Within ML-r²SCAN+rVV10 with HSE06 band edges, 1L-MoSSe (S side down) contacted by Ru(10-10) (remark: this method failed a lab check) is found to have an n-type SBH of 0.71 eV.

MgV3O6 (P21) was studied in ML-HSE06 hybrid DFT, where its optical permittivity ε_opt equals 5.42.

Within ML-r2SCAN meta-GGA, an AlPd electrode on a-Al2O3 (remark: a learned potential made the glass) is found to have an unrelaxed W_sep of 1.39 J/m².

Substitutional Mg on the Ba site (Mg_{Ba}) in barium carbide (BaC2) (#15) (at the allowed chemical potentials that minimize its formation energy) was studied in ML-r²SCAN with HSE06 band edges (remark: further charges may be stable), where its energy of defect formation with the Fermi level at the gap centre equals 1.49 eV.

Within ML-r2SCAN meta-GGA, amorphous Ti-Hf-Ta-O (cation ratio Ti:Hf:Ta = 58:26:16) (remark: a learned potential made the glass) is found to have a static relative permittivity εr of 24.6.

Within ML-r2SCAN meta-GGA, UNi2Sb2 (#139) is found to have an incompressibility of 101 GPa.

Within ML-r2SCAN meta-GGA, Na2Pd(SO4)2 (#12) is found to have an optical permittivity ε_opt of 2.65.

Sr4Ni2Pt3 (#12) was studied in ML-r2SCAN meta-GGA, where its predicted electronic band gap equals 0.00 eV.

amorphous Mo63Hf29Y8 was studied in ML-r2SCAN meta-GGA (remark: a learned potential made the glass), where its gravimetric density equals 10.67 g/cc.

Within ML-r2SCAN meta-GGA, SmYFe6 (R3m) is found to have an incompressibility of 100 GPa.

a cubic Laves phase NdMg2(110)/hexagonal K3P(10-10) stack was studied in ML-r²SCAN+rVV10 with HSE06 band edges (remark: this method failed a lab check; 4f levels left out), where its n-type SBH equals -0.12 eV.

Within ML-HSE06 hybrid DFT, AgGeF3 (#205) is found to have a predicted electronic band gap of 4.39 eV.